Approximate values from a learned model (not calculations)

ML-r²SCAN with HSE06 band edges predicts that an iodine vacancy defect in Sr$_{6}$N$_{3}$H$_{2}$I (space group P$\bar{3}$m1, #164) (remark: further charges may be stable) has a charge-state transition level (0/−1) referenced to the VBM of 2.5 eV. ML-r²SCAN predicts that the (20-1) surface of Rh2Re3Ba5 (space group C2) has an electron work function of 2.3 eV.